Approximate values from a learned model for real and hypothetical materials (not first-principles results).

* Mg3RuO6 (21-34) surface (R-3, #148): ML-r2SCAN workfunction 5.8 eV
* SrRh3As2 (11-24) surface (P6/mmm, #191): ML-r2SCAN workfunction 3.8 eV
* IrSi (210) surface (P213, #198): ML-r2SCAN workfunction 5.0 eV
* La12Bi3TeC4 (210) surface (Pnma, #62): ML-r2SCAN workfunction 2.7 eV
* Nb2FeSi (0001) surface (P3m1, #156): ML-r2SCAN workfunction 3.8 eV
* ZrRh5 (221) surface (Cmmm, #65): ML-r2SCAN workfunction 4.6 eV
* Nb2S (100) surface (P4/nmm, #129): ML-r²SCAN+rVV10 workfunction 3.9 eV
* V2W3Re (11-22) surface (P63/mmc, #194): ML-r2SCAN workfunction 4.3 eV
* AuSi (310) surface (Cmcm, #63): ML-PBEsol workfunction 4.7 eV
* HfZr3N4 (102) surface (P42/mcm, #132): ML-r2SCAN workfunction 2.2 eV
* La2ZrAgAs4 (100) surface (P42/mmc, #131): ML-r²SCAN+rVV10 workfunction 3.9 eV
* NbC12 (Fm-3m), (110) surface: ML-r2SCAN workfunction 4.5 eV
* CaZr5N4 (C2/m), (001) surface: ML-r2SCAN workfunction 3.0 eV
* NiSi9 (21-31) surface (P-3, #147): ML-r2SCAN workfunction 4.8 eV
* Zr2SiC (10-10) surface (P63/mmc, #194): ML-r2SCAN workfunction 3.6 eV
* Ba3Mg2TiV2W (013) surface (Immm, #71): ML-r²SCAN+rVV10 workfunction 2.6 eV
* HfNb2Ge (110) surface (P42/n, #86): ML-r²SCAN+rVV10 workfunction 3.8 eV
* Sm4Mo3In5 (101) surface (C2221, #20): ML-r2SCAN workfunction 3.7 eV
* Ba3Au3Zn (C2/m), (11-2) surface: ML-r2SCAN workfunction 2.5 eV
* NaAg2S2 (0001) surface (P-3m1, #164): ML-r2SCAN workfunction 5.6 eV
* LaGaP (001) surface (P4/nmm, #129): ML-r2SCAN workfunction 3.7 eV
* Rh2SnAs (P21/c), (010) surface: ML-r²SCAN+rVV10 workfunction 4.7 eV
* Ra2Zr6N9 (02-21) surface (P-3, #147): ML-r2SCAN workfunction 2.1 eV
* Ac2InTe (130) surface (Cmcm, #63): ML-r2SCAN workfunction 3.0 eV
* Ir3Ni7 (10-10) surface (P-3c1, #165): ML-LDA workfunction 5.2 eV
* Mg8Au2Ge (105) surface (Immm, #71): ML-r2SCAN workfunction 3.7 eV
* CaIn (103) surface (I4/mmm, #139): ML-r2SCAN workfunction 3.1 eV
* Mn6Sn5 (C2/c), (10-2) surface: ML-RPBE workfunction 4.1 eV
* fcc Hf (111) surface: ML-r2SCAN workfunction 4.4 eV
* Rb2NaAu7 (Cmmm), (010) surface: ML-r2SCAN workfunction 3.4 eV
* La4Mg (110) surface (I4/m, #87): ML-r²SCAN+rVV10 workfunction 3.0 eV
* NiO (101) surface (P42/mmc, #131): ML-r2SCAN workfunction 4.9 eV